# ML estimates

Calculations on ML WSe2 contacted by Ti3C2Cl2 with ML-r2SCAN+rVV10 yield a unrelaxed work of separation of 0.28 J/m².
With ML-r2SCAN+rVV10, we obtain for monolayer MoS2 on NbN(100) a unrelaxed work of separation of 1.23 J/m².